{"compound": "a-Sn0.6Zn0.18Al0.16Ga0.06O1.71", "method": "ML-r2SCAN", "remark": "a learned potential made the glass", "static dielectric constant": 13.6}
{"compound": "orthorhombic ZrSi(001) on a hexagonal MoTe2(0001) substrate", "method": "ML-r2SCAN+rVV10 with HSE06 band edges", "remark": "this method failed a lab check", "electron barrier [eV]": 0.24}
{"compound": "KCl(110) (rock salt structure)–Pd(001) interface", "method": "ML-r2SCAN+rVV10", "remark": "this method failed a lab check", "work of separation [J/m²]": 0.66}
{"compound": "ThO2(111) (fluorite structure)–Li(110) interface", "method": "ML-r2SCAN+rVV10", "remark": "this method failed a lab check", "work of separation [J/m²]": 0.81}
{"compound": "NbN(100)–1L SnSe interface", "method": "ML-r2SCAN+rVV10 with HSE06 band edges", "remark": "this method failed a lab check", "electron barrier [eV]": 0.33}
{"compound": "mercury in palladium at 600 K", "method": "ML-r2SCAN", "free energy of segregation to grain boundaries [eV]": -0.23}
{"compound": "PbZr0.75Sn0.25O3/PbHfO3 heterojunction, pseudomorphic on PbZr0.75Sn0.25O3(001)", "method": "an ML model of a dielectric-dependent hybrid + spin-orbit coupling", "remark": "this method failed a lab check", "hole barrier from the first layer into the second [eV]": -0.09}
{"compound": "SrCuScTeS2", "space_group": "Cmcm", "method": "ML-HSE06", "predicted band gap [eV]": 1.01}